Predictions of a model fitted to DFT for known or invented materials.

Task: estimate the ML-r2SCAN result for Cd3Ag2MgS9 (space group P-3m1, trigonal).
Answer: N(EF) with SOC 0.330 per eV per atom